Neural-network predictions:

We ran an ML model of the study of adsorption in HSE06 (starting from r²SCAN's structures) on LaTaO$_4$ (001) (C2/m, #12) and found that its energy of adsorption of OH from the Heyd–Scuseria–Ernzerhof (HSE06) functional is 2.27 eV.
When Al(IO$_3$)F$_2$ (10$\bar{1}$0) (P6$_3$, #173) (from the bulk band edges) is calculated with ML-HSE06, the E$_{vac}$ − E$_{VBM}$ is 9.99 eV.
When melt-quenched amorphous Te-S-Sb-As (24 at.% S, 18 at.% Sb and 9 at.% As, balance Te) is calculated with ML-r²SCAN+D3 (remark: a learned potential made the glass), the estimated band gap (tail states excluded) is 1.05 eV.
When Fe$_{32}$O$_{35}$ (P1, #1) is calculated with ML-r2SCAN, the estimated band gap E$_g$ is 0.14 eV.
We ran ML-r2SCAN on the (100) surface of BeWN2 (Pnnm) and found that its surface formation energy is 2.01 J/m^2.
When Fe$_2$Pt$_3$Zn (P4/mmm, #123) is calculated with ML-r2SCAN, the ħω_p is 6.25 eV.
When a dilute Re solute in Hf (P6/mmm) is calculated with ML-r2SCAN, the E$_{sol}$ relative to the pure solute element is 0.80 eV.
We ran ML-r2SCAN on Sr$_{21}$In$_8$Pb$_7$ (Fm$\bar{3}$m, #225) and found that its estimated band gap E$_g$ is 0.00 eV.
When SiNi$_2$H$_6$C$_3$ (I$\bar{4}$, #82) is calculated with ML-r2SCAN, the static dielectric constant κ is 6.47.
We ran ML-r2SCAN on AlTiNi$_6$ (100) (P4/mmm, #123) and found that its surface formation energy is 2.58 J/m^2.
We ran ML-PBEsol+U on BaInWO$_6$ (Cm, #8) and found that its high-frequency dielectric constant ε$_∞$ is 4.81.
We ran ML-r2SCAN on Mg$_{14}$NbZn (P$\bar{6}$m2, #187) and found that its ħω_p is 3.78 eV.
When Hf$_5$Al$_{16}$Co$_2$ (I$\bar{4}$m2, #119) is calculated with ML-r2SCAN, the ħω_p is 2.63 eV.
We ran ML-r²SCAN+rVV10 on Cmcm CaAg(111) on a P$\bar{4}$m2 AlGaAs$_2$(112) [zincblende (110)] substrate (remark: this method failed a lab check) and found that its ideal work of separation (W$_{sep}$) is 1.44 J/m^2.
We ran ML-r²SCAN+rVV10 with HSE06 band edges on I$\bar{4}$3d Cu$_{15}$Si$_4$(110) on top of I4/mmm Ba$_2$HfS$_4$(001) (remark: this method failed a lab check) and found that its electron Schottky barrier is -0.48 eV.
We ran ML-r2SCAN on Rh$_4$CuZn$_3$ (I4/mmm, #139) and found that its modulus of rigidity (G) is 75 GPa.